{"formula": "R3m InSe(0001)/I4/mmm Sr2TiO4(001) interface", "xc": "ML-r²SCAN+rVV10 with HSE06 band edges", "band offset VBM(InSe) − VBM(Sr2TiO4) [eV]": -0.40}
{"formula": "R-3m KYS2(0001)/Pm-3m KZnF3(100) interface, fit 4", "xc": "ML-r²SCAN+rVV10 with HSE06 band edges", "band offset VBM(KYS2) − VBM(KZnF3) [eV]": 3.50}
{"formula": "I41/amd LuPO4(110) on Pmc21 ScAlN2(100) [wurtzite (11-20)]", "xc": "ML-r²SCAN+rVV10 with HSE06 band edges", "band offset VBM(LuPO4) − VBM(ScAlN2) [eV]": -3.17}
{"formula": "R-3m RbTmS2(10-14)/Cmm2 V2MoO8(010) interface", "xc": "ML-r²SCAN+rVV10 with HSE06 band edges", "remark": "4f levels left out", "band offset VBM(RbTmS2) − VBM(V2MoO8) [eV]": 1.30}
{"formula": "I-42d AgGaSe2(103)/R-3c AlF3(10-14) interface", "xc": "ML-r²SCAN+rVV10 with HSE06 band edges", "band offset VBM(AgGaSe2) − VBM(AlF3) [eV]": 6.38}
{"formula": "Pbcn CaNb2O6(100)/C2/c Y2SiO5(10-1) interface", "xc": "ML-r²SCAN+rVV10 with HSE06 band edges", "band offset VBM(CaNb2O6) − VBM(Y2SiO5) [eV]": 0.19}
{"formula": "R-3c Ga2O3(01-12)/P63/mmc MoS2(0001) interface", "xc": "ML-r²SCAN+rVV10 with HSE06 band edges", "band offset VBM(Ga2O3) − VBM(MoS2) [eV]": -2.17}
{"formula": "P63/mmc BN(0001)/Fm-3m K2PtCl6(100) interface", "xc": "ML-r²SCAN+rVV10 with HSE06 band edges", "band offset VBM(BN) − VBM(K2PtCl6) [eV]": 0.01}
{"formula": "Fd-3m C(110)/Fm-3m Rb2TeCl6(111) interface", "xc": "ML-r²SCAN+rVV10 with HSE06 band edges", "band offset VBM(C) − VBM(Rb2TeCl6) [eV]": -0.24}
{"formula": "F-43m HoNiSb(110) on F-43m GaP(110)", "xc": "ML-r²SCAN+rVV10 with HSE06 band edges", "remark": "4f levels left out", "band offset VBM(HoNiSb) − VBM(GaP) [eV]": 0.75}
{"formula": "Cmcm TlI(010) on Fd-3m Si(100)", "xc": "ML-r²SCAN+rVV10 with HSE06 band edges", "band offset VBM(TlI) − VBM(Si) [eV]": -0.90}
{"formula": "I-42d CdSnP2(101)/F-43m CdS(110) interface", "xc": "ML-r²SCAN+rVV10 with HSE06 band edges", "band offset VBM(CdSnP2) − VBM(CdS) [eV]": 1.07}
{"formula": "I-4 Hg2GeSe4(001)/Cmcm Sr2Ta2O7(010) interface", "xc": "ML-r²SCAN+rVV10 with HSE06 band edges", "band offset VBM(Hg2GeSe4) − VBM(Sr2Ta2O7) [eV]": 1.88}
{"formula": "P4/nmm LaOF(100)/P4/nmm BiOCl(001) interface", "xc": "ML-r²SCAN+rVV10 with HSE06 band edges", "band offset VBM(LaOF) − VBM(BiOCl) [eV]": 2.20}
{"formula": "P63/mmc InSe(0001) on P21/m PbTi3O7(001)", "xc": "ML-r²SCAN+rVV10 with HSE06 band edges", "band offset VBM(InSe) − VBM(PbTi3O7) [eV]": 1.06}
{"formula": "I41/amd ScVO4(101) on P42/mnm GeO2(110)", "xc": "ML-r²SCAN+rVV10 with HSE06 band edges", "band offset VBM(ScVO4) − VBM(GeO2) [eV]": 0.41}
{"formula": "P21/c Pb2O3(10-1)/R-3m NaInS2(10-14) interface", "xc": "ML-r²SCAN+rVV10 with HSE06 band edges", "band offset VBM(Pb2O3) − VBM(NaInS2) [eV]": -0.39}
{"formula": "P4/nmm LaCuOSe(101)/P-4m2 InGaAs2(001) [zincblende (100)] interface", "xc": "ML-r²SCAN+rVV10 with HSE06 band edges", "band offset VBM(LaCuOSe) − VBM(InGaAs2) [eV]": -0.54}
{"formula": "Pbca HfO2(010)/P-3m1 Pr2O3(01-11) interface", "xc": "ML-r²SCAN+rVV10 with HSE06 band edges", "remark": "4f levels left out", "band offset VBM(HfO2) − VBM(Pr2O3) [eV]": -0.89}
{"formula": "C2/m Lu2Si2O7(110)/R-3m Sr3P2O8(0001) interface", "xc": "ML-r²SCAN+rVV10 with HSE06 band edges", "band offset VBM(Lu2Si2O7) − VBM(Sr3P2O8) [eV]": 0.16}
{"formula": "F-43m BN(110) on R-3m Sr3V2O8(01-12)", "xc": "ML-r²SCAN+rVV10 with HSE06 band edges", "band offset VBM(BN) − VBM(Sr3V2O8) [eV]": 1.46}
{"formula": "Fm-3m PbTe(100)/P4/nmm ThOS(001) interface", "xc": "ML-r²SCAN+rVV10 with HSE06 band edges", "band offset VBM(PbTe) − VBM(ThOS) [eV]": 1.69}
{"formula": "R-3m Sb2Te3(0001)/R-3m NaScO2(0001) interface", "xc": "ML-r²SCAN+rVV10 with HSE06 band edges", "band offset VBM(Sb2Te3) − VBM(NaScO2) [eV]": 0.27}
{"formula": "Immm CsO(010)/Pm-3m BaSnO3(110) interface, fit 2", "xc": "ML-r²SCAN+rVV10 with HSE06 band edges", "band offset VBM(CsO) − VBM(BaSnO3) [eV]": 2.36}
{"formula": "C2/c Bi2Se3O10(100) on Fdd2 Sr3As4(110)", "xc": "ML-r²SCAN+rVV10 with HSE06 band edges", "band offset VBM(Bi2Se3O10) − VBM(Sr3As4) [eV]": -3.20}
{"formula": "R-3 MnTiO3(0001)/P-3m1 TiS2(0001) interface", "xc": "ML-r²SCAN+rVV10 with HSE06 band edges", "band offset VBM(MnTiO3) − VBM(TiS2) [eV]": -0.53}
{"formula": "F-43m InSb(110)/Fm-3m SnTe(100) interface, fit 2", "xc": "ML-r²SCAN+rVV10 with HSE06 band edges", "band offset VBM(InSb) − VBM(SnTe) [eV]": -0.28}
{"formula": "Imma Ca3GeO(110)/F-43m InP(110) interface", "xc": "ML-r²SCAN+rVV10 with HSE06 band edges", "band offset VBM(Ca3GeO) − VBM(InP) [eV]": 1.28}
{"formula": "P-3m1 SnSe2(0001)/Pnma SrZnO2(001) interface", "xc": "ML-r²SCAN+rVV10 with HSE06 band edges", "band offset VBM(SnSe2) − VBM(SrZnO2) [eV]": 0.15}
{"formula": "R-3m RbTmS2(10-11) on I41/a CaWO4(101)", "xc": "ML-r²SCAN+rVV10 with HSE06 band edges", "remark": "4f levels left out", "band offset VBM(RbTmS2) − VBM(CaWO4) [eV]": 2.36}
{"formula": "Fm-3m CaTe(100)/Fd-3m Si(110) interface", "xc": "ML-r²SCAN+rVV10 with HSE06 band edges", "band offset VBM(CaTe) − VBM(Si) [eV]": -0.79}
{"formula": "F-43m InP(110)/F-43m AgI(111)B interface", "xc": "ML-r²SCAN+rVV10 with HSE06 band edges", "band offset VBM(InP) − VBM(AgI) [eV]": 0.32}